{"compound": "La3PtIn3Ge2", "space_group": "P21/c", "method": "ML-r2SCAN", "predicted band gap [eV]": 0.0}
{"compound": "amorphous Ti72Bi17Nb11 oxide", "method": "ML-r2SCAN+rVV10", "remark": "a learned potential made the glass", "Young's modulus [GPa]": 103}
{"compound": "SrTm2S4", "space_group": "Pnma", "system": "substitutional vanadium impurity at the Tm site", "method": "ML-HSE06", "remark": "further charges may be stable; 4f levels left out", "transition level above valence band (+1/0) [eV]": 0.4}
{"compound": "Mg(OH)2", "space_group": "C2/m", "method": "ML-r2SCAN", "electronic permittivity": 2.4}
{"compound": "K2SiO3", "space_group": "P212121", "method": "ML-r2SCAN", "bulk modulus [GPa]": 45}
{"compound": "RhPb contact on InP (001)", "method": "ML-r2SCAN", "interface energy [J/m²]": 0.3}
{"compound": "V8TcZn2Te", "space_group": "C2/m", "method": "ML-HSE06+D3", "energy of formation [eV per atom]": -0.1}
{"compound": "CsNbO(P2O7)", "space_group": "P21/c", "method": "ML-HSE06", "predicted band gap [eV]": 4.9}